Estimated by a model fitted to DFT

At the surrogate r2SCAN+rVV10 level, a tetragonal trinickel phosphide (100)/cubic iridium(111) stack shows an interface separation energy of 3.9 J/m².

According to surrogate r2SCAN+rVV10, Im-3m K(100) on Pnma Ru4Si3(001) has an interface separation energy of 1.2 J/m².

At the surrogate r2SCAN+rVV10 level, a defect chalcopyrite zinc indium telluride (100)/cubic magnesium selenide (100) stack shows an interface separation energy of 0.2 J/m².

According to surrogate r2SCAN+rVV10, Pm-3m Fe4N(100) on R-3m Bi(0001) has an interface separation energy of 1.8 J/m².

At the surrogate r2SCAN+rVV10 level, a cubic Co2MnGa(110)/orthorhombic neodymium gallate (001) stack (remark: this method failed a lab check: work of separation) shows an interface separation energy of 2 J/m².

At the surrogate r2SCAN+rVV10 level, Pm-3m TbMg(110) on Fm-3m Fe3Si(110) shows an interface separation energy of 2.7 J/m².

According to surrogate r2SCAN+rVV10, a cubic YZn(100)/cubic Ni3Ge(100) stack has an interface separation energy of 4.5 J/m².

According to surrogate r2SCAN+rVV10, a bcc tantalum(111)/tetragonal thallium monoselenide (100) stack (remark: this method failed a lab check: work of separation) has an interface separation energy of 2.8 J/m².

At the surrogate r2SCAN+rVV10 level, Al3Sc(111) deposited on zinc fluoride (110) (rutile type) (remark: this method failed a lab check: a work of adhesion's change between two substrates) shows a work of interfacial separation per unit area of 1 J/m².

At the surrogate r2SCAN+rVV10 level, an oP10-CrB4(101)/B2 HoMg(110) stack shows an interface separation energy of 3.3 J/m².

At the surrogate r2SCAN+rVV10 level, P6/mmm VB2(10-11) on Fm-3m CeO2(110) (remark: this method failed a lab check: work of separation) shows an interface separation energy of 1.4 J/m².

At the surrogate r2SCAN+rVV10 level, palladium(111) deposited on Hf-terminated hafnium diboride (0001) (aluminium diboride type) (remark: this method has passed no lab check, and failed one on pairs that react) shows a work of interfacial separation per unit area of 5.7 J/m².

According to surrogate r2SCAN+rVV10, a tetragonal indium bismuthide (001)/cubic LaRu2(100) stack has an interface separation energy of 1.8 J/m².

According to surrogate r2SCAN+rVV10, Cmcm YGe(001) on Cmcm YSi(001) has an interface separation energy of 2.7 J/m².

According to surrogate r2SCAN+rVV10, a tetragonal TiAlN2(001) [rock salt (100)]/monoclinic titanium monoxide (201) stack has an interface separation energy of 2.7 J/m².

According to surrogate r2SCAN+rVV10, P-4m2 InGaAs2(100) [zincblende (110)] on I-42d CuAlTe2(001) has an interface separation energy of 0.8 J/m².